Estimated by a model fitted to DFT

hafnium zirconate (HfZrO<sub>4</sub>) in #7, Y atom occupying a Hf lattice site paired with a vacant Hf site (YHf–VHf), ordered alloy; ML-estimated HSE06; binding energy E<sub>b</sub> (E<sub>F</sub> at midgap, positive means attraction): -0.45 eV
m-zirconium oxide, Mn in an interstitial position paired with an O interstitial (Mn<sub>i</sub>–O<sub>i</sub>); surrogate HSE06 (remark: shallow levels aren't counted); (4+/3+) thermodynamic transition level above the valence band edge: 1.2 eV
wurtzite aluminium nitride in #186, Fe atom occupying an Al lattice site paired with a Ti atom occupying an Al lattice site (FeAl–TiAl); surrogate HSE06; binding energy E<sub>b</sub> (neutral pair from neutral constituents, positive means attraction): 1.01 eV
4H-SiC in P63mc, Mg on Si's site next to Si on C's site; estimated HSE06 (remark: shallow levels aren't counted); (2+/0) thermodynamic transition level above the valence band edge: 0.92 eV
wurtzite zinc(II) oxide, C in an interstitial position paired with Na in an interstitial position (C<sub>i</sub>–Na<sub>i</sub>); ML-predicted HSE06; binding energy E<sub>b</sub> (E<sub>F</sub> at the CBM, positive means attraction): 0.36 eV
wurtzite GaN in P63mc, Mg on Ga's site next to a vacancy of Ga; surrogate HSE06; binding energy E<sub>b</sub> (neutral pair from neutral constituents, positive means attraction): 1.15 eV
zinc-blende gallium(III) arsenide in #216, Cl atom occupying an As lattice site paired with a Ge atom occupying a Ga lattice site (ClAs–GeGa); ML-predicted HSE06 (remark: shallow levels aren't counted); (3+/2+) thermodynamic transition level above the valence band edge: 0.27 eV
aluminium oxide (Al<sub>2</sub>O<sub>3</sub>) in #167, Al-vacancy-assisted migration of Al-site W, corundum, q = 0; ML-predicted r²SCAN; migration barrier: 2.98 eV
monoclinic HfO2 in P21/c, Ti on Hf's site next to interstitial Be; ML-estimated HSE06; binding energy E<sub>b</sub> (Ti<sub>Hf</sub>[2-] + Be<sub>i</sub>[0] -> (Ti<sub>Hf</sub>–Be<sub>i</sub>)[2-], positive means attraction): 0.4 eV
germanium (Ge) in #227, Ge-vacancy-assisted migration of Ge-site Ta, diamond-cubic, q = -2; estimated r²SCAN; migration barrier: 1.41 eV
magnesia (MgO) in #225, As atom occupying an O lattice site paired with a N atom occupying an O lattice site (AsO–NO); ML-HSE06; binding energy E<sub>b</sub> (As<sub>O</sub>[0] + N<sub>O</sub>[1-] -> (As<sub>O</sub>–N<sub>O</sub>)[1-], positive means attraction): 0.36 eV
cubic Sc2O3 in Ia-3, S on O's site next to Sr on Sc's site; ML-predicted HSE06; binding energy E<sub>b</sub> (S<sub>O</sub>[4+] + Sr<sub>Sc</sub>[1+] -> (S<sub>O</sub>–Sr<sub>Sc</sub>)[5+], positive means attraction): 1.24 eV
hexagonal germanium oxide, Ag atom occupying a Ge lattice site paired with a S atom occupying an O lattice site (AgGe–SO); surrogate HSE06; binding energy E<sub>b</sub> (Fermi level at the host's own trapped hole's level, positive means attraction): 4.82 eV
cubic zinc(II) sulfide, Li atom occupying a Zn lattice site paired with a Ti atom occupying a Zn lattice site (LiZn–TiZn); ML-HSE06 (remark: shallow levels aren't counted); (1+/0) thermodynamic transition level below the conduction band edge: 1.59 eV
alpha-quartz SiO2 in P3221, B on Si's site next to P on O's site; estimated HSE06 (remark: shallow levels aren't counted); (4+/2+) thermodynamic transition level above the valence band edge: 0.67 eV
carbon (C) in #227, substitutional Si dopant paired with a substitutional Te dopant (SiC–TeC); ML-estimated HSE06; binding energy E<sub>b</sub> (Si<sub>C</sub>[0] + Te<sub>C</sub>[2+] -> (Si<sub>C</sub>–Te<sub>C</sub>)[2+], positive means attraction): -1.25 eV